# Values estimated by a neural network for possibly hypothetical materials

crystal  space group  theory  conduction-band effective mass [m₀]
ordered Al0.5In0.5CoS2O  P2_12_12_1, No. 19  ML-r²SCAN+U  2.0
TlYO4  P4/nbm  ML-r²SCAN+rVV10  0.4
NaC2O2  P2_1/c, No. 14  ML-r²SCAN  4
CsTcF8  P4/nmm, No. 129  ML-r²SCAN, without spin-orbit coupling, over all directions  12
CuV3(As2O7)2  P21/c  ML-r²SCAN+U  11
MgGeB2C4  P3_1, No. 144  ML-r²SCAN  0.5
Ag3CrF6  R-3, No. 148  ML-r²SCAN  0.6
ZnSc2O4  Fd-3m, No. 227  ML-r²SCAN  0.5